Approximate values from a learned model.

At the ML-r2SCAN with HSE06's shift level, amorphous Ge57Se43 (remark: a learned potential made the glass; this method failed a lab check) shows a predicted Tauc-plot optical bandgap of 0.6 eV.

According to ML-r2SCAN, the (110) surface of La2ErFe4Cu2Ge5 (P4/mmm) has a surface formation energy of 1.4 J/m2.

At the ML-r2SCAN level, the (102) surface of Mn3CoGe3 (Pnma) shows a surface formation energy of 1.3 J/m2.

At the ML-r2SCAN+U, with HSE06's ε∞ level, CoSnNb2O8 (C2/m) shows a static relative permittivity of 49.

At the ML-r2SCAN+rVV10 with HSE06 band edges level, Re(0001) on CaZrO3(001) shows an electron injection barrier of 1.6 eV.

According to ML-HSE06, the (10-10) surface of Sc(OH)3 (P63/m) (from the bulk band edges) has a valence band maximum below the vacuum level of 6.7 eV.

At the ML-r2SCAN level, a single iron impurity atom in cobalt (Fm-3m) shows an E_sol relative to the pure solute element of 0.1 eV.

According to ML-r2SCAN, Sc3Si5/ZnO(0001) has an interfacial energy σ of -4.6 J/m2.

At the ML-r2SCAN+rVV10 with HSE06 band edges level, R-3 MgPSe3(0001)/P-3m1 BaMg2Sb2(10-11) shows a valence band offset Ev(film) − Ev(substrate) of -2.5 eV.

At the ML-r2SCAN+rVV10 level, (H3O)2PF6·2H2O (P21/c) shows an average electron effective mass of 0.7 m₀.

At the ML-HSE06 with spin–orbit coupling level, the interface of Ge0.53125Si0.46875 with Ge0.0625Si0.9375, coherently strained to (110)-oriented Si0.5625Ge0.4375 (remark: this method failed a lab check) shows a conduction band offset Ec(second layer) − Ec(first layer) of -0.3 eV.

According to ML-r2SCAN, CaFeO2 (P21/m) has an orientation-averaged linear expansion coefficient α(300 K) of 12 ppm/°C.

At the ML-r2SCAN with HSE06 band edges level, LaH2/GaN(10-10) (remark: this method failed a lab check) shows an electron injection barrier of 0.8 eV.

According to ML-r2SCAN+rVV10, AlSiON glass (34.4 at.% Al, 9.1 at.% Si, 30 at.% O and 26.6 at.% N) (remark: a learned potential made the glass) has a ρ of 3.1 g/cm^3.

According to ML-r2SCAN+rVV10 with HSE06 band edges, Pm-3m RbCaF3(110)/I41/amd SrCu2O2(100) has a valence band offset Ev(film) − Ev(substrate) of -5.0 eV.

At the ML-r2SCAN+rVV10 level, the (101) surface of ordered K2TiTe2.25Se0.75 (C2/m) shows a surface formation energy of 0.3 J/m2.

According to ML-r2SCAN with HSE06's shift, GaON glass (41.9 at.% Ga, 48.8 at.% O and 9.3 at.% N) (remark: a learned potential made the glass; this method failed a lab check) has a predicted Tauc-plot optical bandgap of 3.0 eV.

According to ML-r2SCAN on a learned potential's paths, La migration by the vacancy mechanism in Ba2La3Ge2N7 (C2/m) (charge: 3, path: the easiest) has an E_mig of 1.9 eV.

According to ML-r2SCAN, LaRh2 on Ge(110) has an interfacial energy σ of -0.3 J/m2.

At the ML-r2SCAN level, KC4O2N2H3S (C2/m) shows a predicted E_gap of 2.9 eV.

According to ML-HSE06, Pr_Cd in cadmium sulphide (F-43m) (remark: further charges may be stable; 4f levels left out) has a (0/+) thermodynamic transition level above the valence band edge of 2.1 eV.

At the ML-r2SCAN+D3 level, Ge–Sb–Te glass (44 at.% Ge, 3 at.% Sb and 53 at.% Te) (remark: a learned potential made the glass) shows a predicted E_gap (excl. tail states) of 0.9 eV.

At the ML-r2SCAN with HSE06's shift level, Al–Ge–Te–S glass (10 at.% Al, 18 at.% Ge, 55 at.% Te and 17 at.% S) (remark: a learned potential made the glass; this method failed a lab check) shows a predicted Tauc-plot optical bandgap of 0.7 eV.

According to ML-r2SCAN+rVV10, dilute O_C in carbon (R-3m) has an E_sol relative to the pure solute element of 2.9 eV.